Compound  Method  Remark  Elastic modulus (E) [GPa]
amorphous Si$_{0.43}$Sn$_{0.24}$Zn$_{0.19}$Ga$_{0.14}$O$_{1.74}$  ML-r2SCAN+rVV10  a learned potential made the glass  84
amorphous Zr69Al26La5 oxide  ML-r2SCAN+rVV10  a learned potential made the glass  138
amorphous SiZrO$_x$N$_y$ (Si:Zr = 89:11, O:N = 34:66)  ML-r2SCAN+rVV10  a learned potential made the glass  184
amorphous Fe45B44Al11 oxide  ML-r2SCAN+rVV10  a learned potential made the glass  71
amorphous Ni$_{0.37}$Co$_{0.31}$P$_{0.32}$  ML-DFT (r2SCAN)  a learned potential made the glass; the modulus is about 15% above a fully relaxed glass's  146
amorphous Ga$_{0.14}$S$_{0.86}$  ML-r2SCAN+rVV10  a learned potential made the glass  14.7
amorphous Zn$_{0.45}$In$_{0.37}$Sn$_{0.18}$O$_{1.36}$  ML-r2SCAN+rVV10  a learned potential made the glass  107
amorphous Ta$_{0.55}$Ti$_{0.18}$Zr$_{0.19}$Hf$_{0.08}$O$_{2.275}$  ML-r2SCAN+rVV10  a learned potential made the glass  106